# Approximate values from a learned model for materials that may not exist (not first-principles results)

Compound  Symmetry  Functional  Result
tetragonal CaTa2S2O10  No. 121  ML-r²SCAN  high-frequency relative permittivity 3.79
monoclinic MgTeO4  No. 14  ML-HSE06, on the structure from r²SCAN+U  electronic contribution to the relative permittivity at the HSE06 level 3.55
tetragonal BiCuTe2  No. 91  ML-HSE  high-frequency relative permittivity 21.2
tetragonal B6Pb3Se4S8  No. 97  ML-HSE06, on the structure from r²SCAN+rVV10  electronic contribution to the relative permittivity at the HSE06 level 7.09
IrWO3F2  P1  ML-HSE  high-frequency relative permittivity 6.26
cubic Zn8TeS7  No. 216  ML-r²SCAN  r2SCAN high-frequency relative permittivity 5.80
Sr2B2O5  Cm  ML-HSE  high-frequency relative permittivity 2.58
LiMg3Sn5As3P6  P21/m  ML-r²SCANh  high-frequency relative permittivity 9.1
monoclinic Al2SeS2  No. 9  ML-r²SCAN  r2SCAN high-frequency relative permittivity 4.77
monoclinic BaHfF6  No. 14  ML-HSE  high-frequency relative permittivity 2.27
tetragonal Sn7Hg15W2Se2S30  No. 121  ML-HSE  high-frequency relative permittivity 7.31
La2MgZrO6  Fdd2  ML-HSE  high-frequency relative permittivity 4.06
trigonal YNiPuO6  No. 163  ML-HSE  high-frequency relative permittivity 5.05
monoclinic V3Zn2FeF17  No. 15  ML-HSE  high-frequency relative permittivity 2.45
tetragonal Sr5Te4Se  No. 82  ML-r²SCAN  r2SCAN high-frequency relative permittivity 4.86
triclinic Mg11Zn16Cd2S29  No. 2  ML-HSE  high-frequency relative permittivity 4.56
monoclinic Na3TiCl6  No. 14  ML-HSE  high-frequency relative permittivity 2.84
La3InS6  R-3  ML-HSE  high-frequency relative permittivity 5.48
CuH37C20N12  P21212  ML-r²SCAN  high-frequency relative permittivity 2.48
rhombohedral Nb2Al3Zn3In5O20  No. 166  ML-r²SCAN  r2SCAN high-frequency relative permittivity 4.31
rhombohedral RhGaO3  No. 167  ML-r²SCANh  high-frequency relative permittivity 6.13
monoclinic AgSbO3  No. 12  ML-r²SCAN  high-frequency relative permittivity 4.37
monoclinic Cd9O2S7  No. 4  ML-r²SCAN  high-frequency relative permittivity 5.71
triclinic Zr3GeO8  No. 1  ML-r²SCANh  high-frequency relative permittivity 4.48